tetragonal Bi₃Ni₁₈PtGe₁₆ (I4/mmm) by ML-r2SCAN meta-GGA → lowest plasmon excitation energy 18 eV
monoclinic Ac₂La₂CoSe₃S₃O (P2₁) by ML-r²SCAN shifted to the HSE06 gap → α_dir(589 nm) 0 per μm
Ti3CoNi2 (Cmmm) by ML-r2SCAN meta-GGA → bulk modulus under hydrostatic loading 163 GPa
orthorhombic Hg₂ScS₄ (Pnma) by ML-r2SCAN meta-GGA → total DOS at the Fermi energy 0.31 per eV per atom
Zr6FeAl5 (Immm) by ML-r2SCAN meta-GGA → figure of merit ρ0λ 29 ×10⁻¹⁶ Ω m²
tetragonal rubidium tetrafluoromanganate(II) (Rb₂MnF₄) (I4/mmm), at T = 300 K by ML-r²SCAN+U → 50% thermal conductivity accumulation frequency 47 cm^-1
monoclinic Li₁₂H₂₄Ir₃Rh (C2) by ML-r²SCAN shifted to the HSE06 gap → α_dir(589 nm) 0 per μm
KCeSe2 (R-3m) by ML-r²SCAN+rVV10 and HSE06 → birefringence 0.28
orthorhombic Mg₆Cu₂Ga (Immm) by ML-r2SCAN meta-GGA → interband imaginary permittivity ε″ at 5 eV 1.7
monoclinic Ca₂Ag(BO₃)₂ (C2), at T = 300 K by ML-r2SCAN meta-GGA → four-phonon scattering as a percentage of all scattering of heat-carrying phonons 19
Cu2MgGeTe4 (I-42m), N on Te's site by ML-DD-RSH-CAM (remark: further charges may be stable) → (-1/0) charge transition level below the CBM 1.0 eV
Ag5O4 (P3m1) by ML-r²SCAN+rVV10 → total DOS at the Fermi energy 0.33 per eV per atom
monoclinic SrCuAlTe₃ (P2₁/m) by ML-r2SCAN meta-GGA → vibrational Helmholtz energy A_vib at 1000 K -481 meV atom⁻¹
monoclinic Y₃Sc₅In₂B₁₀O₃₀ (C2/c) by ML-r2SCAN meta-GGA → mh* along c 5 m_0
tetragonal ErTi₂Pt₉ (P4/mmm) by ML-r2SCAN meta-GGA → optical absorption per unit volume of a small spherical particle in water between 700 and 1350 nm 2.2 μm²/μm³
PH4TiSF3 (Pma2) by ML-r²SCAN+rVV10 → effective electron mass in the c direction 7 m_0